Surrogate-model predictions

| formula | method | remark | result |
|---|---|---|---|
| Be(0001)/CaF2(111) (fluorite structure) interface | ML-estimated r2SCAN+rVV10 | this method failed a lab check: a work of adhesion's change between two substrates | interface separation energy 0.43 J/m² |
| P63/mcm Hf5Si3(0001) on Fm-3m Mg2Ge(111) | ML-estimated r2SCAN+rVV10 | this method failed a lab check: work of separation | work of separation per unit area 2.61 J/m² |
| PtGe(001) covered by Pt3Ge(112) | ML-estimated r2SCAN+rVV10 | - | work of separation per unit area 2.81 J/m² |
| Bi3Se4(0001) covered by Ti2GaN(0001) | ML-estimated r2SCAN+rVV10 | - | work of separation per unit area 3.43 J/m² |